Learned estimates of DFT results for known or invented materials (not calculations):

We ran ML-r2SCAN+rVV10 on a Rh₂SbP₇F₂₄(112̄0) slab in R3m, No. 160 and found that its ionization potential (IP) is 6.6 eV.

When a Sr₄La₃FeO₁₀(100) slab in Ima2, No. 46 is calculated with ML-r2SCAN+rVV10, the ionization potential (IP) is 3.5 eV.

When a Zn₅TeSe₄(100) slab in I4̄, No. 82 is calculated with ML-r2SCAN+rVV10, the ionization potential (IP) is 5.8 eV.

We ran ML-r2SCAN+rVV10 on a Ba₃B₂As₄(001) slab in C2/c, No. 15 and found that its ionization potential (IP) is 3.8 eV.

When a Hg₃MgGa₂S₂I₆(101̄) slab in P1̄, No. 2 is calculated with ML-r2SCAN, the ionization potential (IP) is 6.1 eV.

When a Ca₈Zn₄S₉O₃(116) slab in I4̄m2, No. 119 is calculated with ML-r2SCAN+rVV10, the ionization potential (IP) is 4.8 eV.

When a Mg₂Ge(110) slab in Fm3̄m, No. 225 is calculated with ML-r2SCAN+rVV10, the ionization potential (IP) is 3.9 eV.

When a Tl₂HfS₃(001) slab in P2₁/m, No. 11 is calculated with ML-r2SCAN, the ionization potential (IP) is 4.5 eV.

When a BaAu₂STe₄(010) slab in I222, No. 23 is calculated with ML-r2SCAN+rVV10, the ionization potential (IP) is 5.2 eV.

We ran ML-r2SCAN on the (0001) surface of LiAlGe3P4 in R-3m and found that its ionization potential (IP) is 3.6 eV.

We ran ML-r2SCAN on an orthorhombic DyRhO₃(121) slab (remark: 4f levels left out) and found that its ionization potential (IP) is 5.2 eV.

We ran ML-r2SCAN+rVV10 on a Rb₂CO₃(112) slab in Cmcm, No. 63 and found that its ionization potential (IP) is 3.6 eV.

When a CdIrGeO₄(001) slab in P4₁22, No. 91 is calculated with ML-r2SCAN+U+rVV10, the ionization potential (IP) is 4.8 eV.

We ran ML-r2SCAN+rVV10 on the (010) surface of Al4AsSb3 in Pmn21 and found that its ionization potential (IP) is 5.1 eV.

When the (10-12) surface of SrF2 in P63/mmc is calculated with ML-r2SCAN, the ionization potential (IP) is 6.9 eV.

When a Rb₃SI(101) slab in Pnma, No. 62 is calculated with ML-r2SCAN, the ionization potential (IP) is 3.0 eV.